# Machine-learning estimates (not simulated directly)

ML-HSE06 + SOC run on interface of Si0.03125Ge0.96875 with In0.3125Ga0.6875P, pseudomorphic on GaAs0.6875P0.3125(110) (remark: this method failed a lab check) finished: band offset VBM(first layer) − VBM(second layer) = 1.07 eV
ML-r²SCAN+rVV10 run on monoclinic Be2HgTe3 (space group Cc) finished: modulus of rigidity (G) = 29.3 GPa
ML-r²SCAN+rVV10 with HSE06 band edges run on film of Pt3Te4 (0001) on B (01-12) (remark: this method failed a lab check) finished: n-type SBH = 1.43 eV
ML-HSE run on monoclinic Bi3Te4O10Cl5 (space group P21) finished: high-frequency dielectric constant = 4.49